# Predictions of a model fitted to DFT for materials that may not exist (not first-principles results)

Calculations on amorphous Ge–Si–Sb–Se (9 at.% Ge, 5 at.% Si, 20 at.% Sb and 66 at.% Se) with ML-r2SCAN+D3 (remark: a learned potential made the glass) yield a form. energy of -0.21 eV per atom.
Calculations on amorphous Si–Sb–Se–S (19 at.% Si, 6 at.% Sb, 36 at.% Se and 39 at.% S) with ML-r2SCAN+D3 (remark: a learned potential made the glass) yield a form. energy of -0.33 eV per atom.
With ML-r2SCAN, we obtain for amorphous Si75Ti20Sr5 oxynitride with 40% N (remark: a learned potential made the glass) a form. energy of -2.15 eV per atom.
Calculations on amorphous S34As13Se24Te29 with ML-r2SCAN+D3 (remark: a learned potential made the glass) yield a form. energy of 0.05 eV per atom.
Calculations on amorphous Sb20Ge2Se64Te14 with ML-r2SCAN+D3 (remark: a learned potential made the glass) yield a form. energy of -0.05 eV per atom.
With ML-r2SCAN+D3, we obtain for amorphous Ga–As–Se–S (9 at.% Ga, 9 at.% As, 72 at.% Se and 10 at.% S) (remark: a learned potential made the glass) a form. energy of -0.07 eV per atom.
With ML-r2SCAN+D3, we obtain for amorphous Ge–Sb (27 at.% Ge and 73 at.% Sb) (remark: a learned potential made the glass) a form. energy of 0.01 eV per atom.
Calculations on amorphous Al0.39Si0.31Mg0.3Ox with ML-r2SCAN (remark: a learned potential made the glass) yield a form. energy of -3.00 eV per atom.
With ML-r2SCAN, we obtain for amorphous Al0.38Ta0.32Si0.21Y0.09Ox (remark: a learned potential made the glass) a form. energy of -3.08 eV per atom.
With ML-r2SCAN+D3, we obtain for amorphous Ga–Ge–As–Te–S (7 at.% Ga, 12 at.% Ge, 24 at.% As, 30 at.% Te and 27 at.% S) (remark: a learned potential made the glass) a form. energy of -0.10 eV per atom.
With ML-r2SCAN+D3, we obtain for amorphous Ga–Ge–S (12 at.% Ga, 11 at.% Ge and 77 at.% S) (remark: a learned potential made the glass) a form. energy of -0.22 eV per atom.
Calculations on amorphous Mg53La40Sr7 oxide with ML-r2SCAN (remark: a learned potential made the glass) yield a form. energy of -3.05 eV per atom.
With ML-r2SCAN+D3, we obtain for amorphous Ge6Ga14S80 (remark: a learned potential made the glass) a form. energy of -0.19 eV per atom.
With ML-r2SCAN+D3, we obtain for amorphous Ge–As–Te (39 at.% Ge, 7 at.% As and 54 at.% Te) (remark: a learned potential made the glass) a form. energy of 0.07 eV per atom.
Calculations on amorphous Si0.45Y0.34Al0.21Ox with ML-r2SCAN (remark: a learned potential made the glass) yield a form. energy of -3.27 eV per atom.
With ML-r2SCAN, we obtain for amorphous Si-Al-O-N (cation ratio Si:Al = 57:43, N/(N+O) = 0.22) (remark: a learned potential made the glass) a form. energy of -2.51 eV per atom.
Calculations on amorphous Si13Sb6S74Te7 with ML-r2SCAN+D3 (remark: a learned potential made the glass) yield a form. energy of -0.21 eV per atom.
With ML-r2SCAN, we obtain for amorphous Si-Hf-Y-O-N (cation ratio Si:Hf:Y = 54:37:9, N/(N+O) = 0.06) (remark: a learned potential made the glass) a form. energy of -2.97 eV per atom.
Calculations on amorphous TiMgSiOx (Ti:Mg:Si = 76:13:11) with ML-r2SCAN (remark: a learned potential made the glass) yield a form. energy of -2.85 eV per atom.
With ML-r2SCAN+D3, we obtain for amorphous Ge–Se (51 at.% Ge and 49 at.% Se) (remark: a learned potential made the glass) a form. energy of -0.14 eV per atom.
With ML-r2SCAN, we obtain for amorphous Mg-Si-O-N (cation ratio Mg:Si = 54:46, N/(N+O) = 0.11) (remark: a learned potential made the glass) a form. energy of -2.70 eV per atom.
Calculations on amorphous Si-Sc-O-N (cation ratio Si:Sc = 78:22, N/(N+O) = 0.28) with ML-r2SCAN (remark: a learned potential made the glass) yield a form. energy of -2.47 eV per atom.
With ML-r2SCAN, we obtain for amorphous yttrium scandium aluminum oxide (Sc/(Y+Sc+Al) = 0.35, Al/(Y+Sc+Al) = 0.17) (remark: a learned potential made the glass) a form. energy of -3.47 eV per atom.
With ML-r2SCAN, we obtain for amorphous Si55Al38Y7 oxide (remark: a learned potential made the glass) a form. energy of -3.04 eV per atom.